The (131) surface of LaFeB3 (Cmcm) was studied in an ML model of the study of adsorption in HSE06 (starting from r²SCAN+rVV10's structures), where its HSE06 adsorption energy of CO equals -2.2 eV.
Within ML-r²SCAN+U, HfMn2Ba3O9 (No. 194) is found to have a modulus of rigidity of 88 GPa.
The (10-11) surface of Cr2TiO8 (P-3m1) was studied in ML-DFT-r2SCAN, where its surface energy per unit area equals 0.3 J/m^2.
Au2SBr3 (No. 2) was studied in ML-r²SCAN+rVV10, where its m_h equals 1.0 mₑ.
C9H8N4O2S (No. 2) was studied in ML-r²SCAN+rVV10, where its m_h equals 7 mₑ.
SiO2/HfO2 (amorphous, oxide dipole layer with P/Be = 75/25) was studied in ML-DFT-r2SCAN (remark: a learned potential made the glass; this method failed a lab check; the HfO2 is largely crystalline), where its gate threshold voltage shift equals -0.31 V.
Within ML-r²SCAN+rVV10, TiY4Sb5 (No. 59) is found to have a Drude plasma frequency of 2.1 eV.
Nb10GeBi6 (No. 162) was studied in ML-DFT-r2SCAN, where its Drude plasma frequency equals 2.5 eV.